A fitted model's guesses for known or invented materials (not first-principles results)

Calculations on C10H11N3O5 (space group P-1) with ML-r²SCAN+rVV10 yield an average electron effective mass of 8 mₑ.